Within ML-r²SCAN, Ti6Hf2Lu3Ge4O (space group P4/mmm) is found to have an estimated band gap of 0.00 eV.

Within ML-r²SCAN, the (001) surface of Ba2Cu6P5 (space group I4/mmm) is found to have a surface energy of 0.66 J/m2.

Within ML-r²SCAN, a neutral vacant Ca site (Va_Ca) in Zn8Rh3Ca3 (space group Immm) (Ca-rich) is found to have a defect formation energy of 2.44 eV.

Within ML-r²SCAN, Fe0.61B0.39 glass (remark: a learned potential made the glass) is found to have a formation energy of -0.04 eV/atom.

the PdRh2Y3(110) surface (space group P4/mmm) was studied in ML-r²SCAN, where its work function equals 3.40 eV.

Within ML-r2SCAN with HSE06 band edges, the ScAl3/GaAs(110) metal-semiconductor junction (remark: this method failed a lab check) is found to have an electron barrier of 0.48 eV.

Within ML-r²SCAN, RhNb5 (space group Cmmm) is found to have a plasma frequency of 5.36 eV.

NiZnGeO4 (space group Imma) was studied in ML-HSEsol, where its energy of formation equals -1.68 eV/atom.